Machine-learning estimates for materials that may not exist

Al₂Hf₄Rb₂GeO₁₄ in Imm2 was studied in ML-r²SCAN, where its electron density of states mass equals 0.61 m_e.
Within ML-r²SCAN, Be₂Mn₂O₁₁Ni₂ in P-1 is found to have an electron density of states mass of 5.3 m_e.
B32H32N2 in Pbcn was studied in ML-r²SCAN+rVV10, where its electron density of states mass equals 4.6 m_e.
Cs₂K₂AlSb₉Pt₂ in I-4m2 was studied in ML-r²SCAN, where its electron density of states mass equals 0.86 m_e.
Within ML-r²SCAN+U, C14H10O6S in P21/m is found to have an electron density of states mass of 5.3 m_e.
RbAgUSe3 in Cmcm was studied in ML-r²SCAN+rVV10, where its electron density of states mass equals 4.7 m_e.
Within ML-r²SCAN, Hf₂SeN₂ in P2₁/m is found to have an electron density of states mass of 1.05 m_e.
Ce₃LaK₄Te₈As₄S₃ in P2₁ was studied in ML-r²SCAN+rVV10, where its electron density of states mass equals 2.56 m_e.
Within ML-r²SCAN, AlCdAsSe in R3m is found to have an electron density of states mass of 0.121 m_e.
K3Rb3MgS4 in Cc was studied in ML-r²SCAN+rVV10, where its electron density of states mass equals 0.37 m_e.
Within ML-r²SCAN+rVV10, Mo₂NpH₅N₂OF₁₂ in R-3 is found to have an electron density of states mass of 21.6 m_e.
Within ML-r²SCAN+rVV10, HfAg₃F₇ in Cm is found to have an electron density of states mass of 0.60 m_e.
Within ML-r²SCAN+rVV10, TlLiBaGeS₄ in C2 is found to have an electron density of states mass of 1.14 m_e.
Within ML-r²SCAN+U+rVV10, Tl2MoAuBr11 in P-1 is found to have an electron density of states mass of 3.0 m_e.
Within ML-r²SCAN+U, TlCrS₂O₈ in C2/m is found to have an electron density of states mass of 9.2 m_e.
Within ML-r²SCAN+rVV10, Na4CdN2 in R-3m is found to have an electron density of states mass of 0.32 m_e.